Estimates, from a fitted model

Each compound, then its ML-estimated polycrystalline shear modulus [GPa]
Ge2SN2: 51
S0.9Se0.1: 6.5
Mg0.95Mn0.05O2H2: 36.6
cubic ZrCa2IrO6 (Fm-3m, no. 225): 65
SiMo2Al: 104
AlMnZr: 70
Ti3Si0.6Sn0.4C2: 129
Zr0.97Sc0.03: 36.3
VNbGa2O7.92S0.08: 51
Sr2Au2Se4O15: 20.3
CsZnBr3: 6.0
Mg0.99Mn0.01O2H2: 36.9
GaPd3Rh4: 80
Nb3Ti: 33.8
Cs5CeF8: 11.2
SmCr6Si6: 113
ZrVFe: 48.2
Hf2AlC0.58N0.42: 110
Al0.9Zn0.1: 33.7
B0.98Ca0.02FeO3: 87
Al6N: 52
aluminium monoxide: 66
Li0.7Mn0.6Co0.4O2: 59
Gd2Bi17: 13.0